Estimated by a model fitted to DFT

At the surrogate HSE06 level, C on O's site next to Mn on Hf's site in monoclinic HfO2 (space group P21/c) shows an association energy (neutral defects, positive if bound) of 3.71 eV.

According to ML-HSE06, C on Ti's site next to Y on Ti's site in anatase TiO2 (space group I41/amd) has an association energy ((C_Ti-Y_Ti)^- formed from C_Ti^0 + Y_Ti^-, positive if bound) of 0.51 eV.

According to ML-HSE06, a defect pair of Al-site Zn and an interstitial Na atom in rhombohedral LAO (space group R-3c) has an association energy (neutral defects, positive if bound) of 5.06 eV.

According to estimated HSE06, a defect pair of an interstitial H atom and a Se interstitial in 2H-tungsten diselenide has an association energy (Fermi energy at the valence band edge, positive if bound) of 0.25 eV.

According to surrogate HSE06, a defect pair of Be-site Ga and O-site Si in wurtzite beryllium oxide (space group P6_3mc) has an association energy ((Ga_Be-Si_O)^7+ formed from Ga_Be^+ + Si_O^6+, positive if bound) of -1.79 eV.

According to ML-predicted HSE06, a defect pair of Sn-site Ga and Sn-site Si in cassiterite (tin dioxide) has an association energy ((Ga_Sn-Si_Sn)^0 formed from Ga_Sn^0 + Si_Sn^0, positive if bound) of 0.59 eV.

According to ML-estimated HSE06, a defect pair of La-site As and La-site Y in A-type lanthana has an association energy (Fermi energy at the conduction band edge, positive if bound) of -0.01 eV.

According to ML-HSE06, a defect pair of Zn-site Nb and a S vacancy in zincblende zinc sulphide has an association energy ((Nb_Zn-V_S)^+ formed from Nb_Zn^+ + V_S^0, positive if bound) of 0.48 eV.

According to ML-estimated HSE06, Hf on W's site next to a vacancy of S in 2H-WS2 (space group P63/mmc) has an association energy ((Hf_W-V_S)^0 formed from Hf_W^0 + V_S^0, positive if bound) of 0.35 eV.

According to surrogate HSE06, a defect pair of O-site As and Ga-site Mg in beta-gallium(III) oxide (space group C2/m) has an association energy ((As_O-Mg_Ga)^0 formed from As_O^+ + Mg_Ga^-, positive if bound) of 0.37 eV.

According to ML-estimated HSE06, a defect pair of a Ga interstitial and an interstitial Ni atom in gallium nitride has an association energy ((Ga_i-Ni_i)^3+ formed from Ga_i^3+ + Ni_i^0, positive if bound) of 0.51 eV.

At the surrogate HSE06 level, a defect pair of O-site Te and a N vacancy in sinoite (disilicon dinitride oxide) shows an association energy ((Te_O-V_N)^0 formed from Te_O^0 + V_N^0, positive if bound) of 1.49 eV.

At the ML-predicted HSE06 level, Ge on In's site next to interstitial Cu in zinc-blende InP (space group F-43m) shows an association energy ((Ge_In-Cu_i)^0 formed from Ge_In^+ + Cu_i^+ + 2 e⁻, positive if bound) of -0.24 eV.

At the surrogate HSE06 level, a defect pair of Mg-site Al and an interstitial C atom in magnesium oxide shows an association energy ((Al_Mg-C_i)^5+ formed from Al_Mg^+ + C_i^4+, positive if bound) of -1.33 eV.

At the ML-predicted HSE06 level, a defect pair of C-site Mg and an interstitial Mn atom in 3C-silicon carbide (space group F-43m) shows an association energy ((Mg_C-Mn_i)^- formed from Mg_C^2- + Mn_i^+, positive if bound) of 2.13 eV.

At the ML-HSE06 level, Hf on Si's site next to P on O's site in α-quartz SiO2 (space group P3221) shows an association energy ((Hf_Si-P_O)^0 formed from Hf_Si^0 + P_O^0, positive if bound) of 0.28 eV.

At the surrogate HSE06 level, a defect pair of Al-site Ge and an interstitial Cr atom in theta-aluminum oxide shows an association energy ((Ge_Al-Cr_i)^- formed from Ge_Al^- + Cr_i^0, positive if bound) of 0.87 eV.

At the ML-predicted HSE06 level, a defect pair of Ge-site Sn and a Ge vacancy in zincblende Si0.5Ge0.5 (an ordered alloy) shows an association energy ((Sn_Ge-V_Ge)^- formed from Sn_Ge^0 + V_Ge^-, positive if bound) of 0.44 eV.

According to ML-HSE06, a defect pair of Zr-site Ga and an interstitial Ni atom in zirconium silicate (space group I4_1/amd) has an association energy ((Ga_Zr-Ni_i)^+ formed from Ga_Zr^- + Ni_i^2+, positive if bound) of 1.65 eV.

At the ML-HSE06 level, a defect pair of Ga-site Si and Zn-site Sn in IGZO (space group P2/m) (an ordered alloy) shows an association energy ((Si_Ga-Sn_Zn)^2+ formed from Si_Ga^+ + Sn_Zn^+, positive if bound) of -0.31 eV.

According to estimated HSE06, a defect pair of substitutional As and substitutional Te in germanium has an association energy ((As_Ge-Te_Ge)^3+ formed from As_Ge^+ + Te_Ge^2+, positive if bound) of -0.86 eV.

At the surrogate HSE06 level, Cd on Zr's site next to Lu on Zr's site in monoclinic ZrO2 (space group P21/c) shows an association energy ((Cd_Zr-Lu_Zr)^3- formed from Cd_Zr^2- + Lu_Zr^-, positive if bound) of -0.27 eV.

At the estimated HSE06 level, Ti on Mo's site next to interstitial Cr in 2H-MoS2 (space group P63/mmc) shows an association energy (neutral defects, positive if bound) of 3.38 eV.

At the ML-predicted HSE06 level, O on P's site next to Ti on Ga's site in zinc-blende GaP (space group F-43m) shows an association energy (Fermi energy at mid-gap, positive if bound) of 0.7 eV.